A fitted model's guesses for possibly hypothetical materials (not simulated directly).

Q: What does ML-r2SCAN+rVV10 give for lanthanum oxyorthosilicate (100) (X1 oxyorthosilicate structure) with a tin(100) overlayer (remark: this method failed a lab check)?
A: The work of interfacial separation per unit area is 0.70 J/m².

Q: What does ML-r2SCAN+rVV10 give for Sr-terminated strontium hafnate (101) (orthorhombic perovskite structure) with a chromium(110) overlayer (remark: this method failed a lab check)?
A: The work of interfacial separation per unit area is 1.30 J/m².

Q: What does ML-r2SCAN+rVV10 give for lanthanum gallate (120) (orthorhombic perovskite structure) with a ruthenium aluminide (110) overlayer (remark: this method failed a lab check)?
A: The work of interfacial separation per unit area is 1.60 J/m².

Task: estimate the ML-r2SCAN+rVV10 result for sodium tantalate (010) (orthorhombic perovskite structure) with a rhenium(0001) overlayer (remark: this method failed a lab check).
Answer: work of interfacial separation per unit area 0.75 J/m²

Task: estimate the ML-r2SCAN+rVV10 result for indium oxide (01−12) (corundum structure) with an aluminum(111) overlayer (remark: this method failed a lab check).
Answer: work of interfacial separation per unit area 1.93 J/m²

Q: What does ML-r2SCAN+rVV10 give for Sb(0001) on Si-ended RuSi(111) (caesium chloride structure) (remark: this method failed a lab check)?
A: The work of interfacial separation per unit area is 1.15 J/m².

Q: What does ML-r2SCAN+rVV10 give for AgMg(110) on B-ended Ta2B(001) (CuAl2 structure) (remark: this method failed a lab check)?
A: The work of interfacial separation per unit area is 2.67 J/m².

Task: estimate the ML-r2SCAN+rVV10 result for magnesium fluoride (100) (rutile structure) with an yttrium(0001) overlayer (remark: this method failed a lab check).
Answer: work of interfacial separation per unit area 0.88 J/m²

Task: estimate the ML-r2SCAN+rVV10 result for MoN-terminated molybdenum mononitride (11−20) (δ-MoN structure) with a zirconium(0001) overlayer (remark: this method failed a lab check).
Answer: work of interfacial separation per unit area 4.74 J/m²

Task: estimate the ML-r2SCAN+rVV10 result for Mg(0001) on KCl(001) (rock salt structure) (remark: this method failed a lab check).
Answer: work of interfacial separation per unit area 0.19 J/m²

Q: What does ML-r2SCAN+rVV10 give for strontium orthotitanate (001) (K2NiF4 structure) with a barium(110) overlayer (remark: this method failed a lab check)?
A: The work of interfacial separation per unit area is 0.91 J/m².

Q: What does ML-r2SCAN+rVV10 give for tungsten disilicide (001) (molybdenum disilicide structure) with a lead(001) overlayer (remark: this method failed a lab check)?
A: The work of interfacial separation per unit area is 1.39 J/m².